Surrogate-model predictions for materials that may not exist (not first-principles results)

ML-r²SCAN gives amorphous Si62Mg28Ba10 oxynitride with 24% N (remark: a learned potential made the glass) a static relative permittivity εr of 8.1.
ML-r2SCAN+rVV10 with HSE06 band edges gives a N_Se center in SiSeS (Cmmm) (remark: further charges may be stable) a (0/-) level relative to the valence band maximum of 0.97 eV.
ML-r2SCAN+rVV10 gives the (0001) facet of Nb3NiSe6S (R3m) an E_vac − EF of 5.90 eV.
ML-HSE06 gives AcNiIO6 (P312) a predicted band gap Eg of 3.81 eV.
ML-r2SCAN+rVV10 with HSE06 band edges gives Na(110)/BaWO4(101) a barrier height ΦBn of 1.02 eV.
ML-r²SCAN gives a film of Au2Pb on BeTe(001) an interfacial energy σ of 0.33 J m-2.
ML-r2SCAN+rVV10 predicts that Co2MnSn(110)/KAuO2(010) (remark: this method failed a lab check) has a W_sep of 0.34 J m-2.
ML-r²SCAN gives amorphous Si25Te19Se56 (remark: a learned potential made the glass) a static relative permittivity εr of 7.6.
ML-r²SCAN predicts that SrLa7Tm2Sc14Pt21C3 (P4/mmm) (remark: 4f levels left out) has a predicted band gap Eg of 0.00 eV.
ML-r²SCAN predicts that a neutral V_Al center in Co2AlNb2 (Cmmm) (Al-rich conditions) has a ΔEf of 3.11 eV.
ML-r2SCAN+rVV10 with HSE06 band edges predicts that Im-3m Nb(110) on Cmc21 Si2N2O(010) (remark: this method failed a lab check) has a barrier height ΦBn of 3.56 eV.
ML-PBEsol predicts that Mg3Pd4Ga (Im-3m) has a shear modulus of elasticity of 33.4 GPa.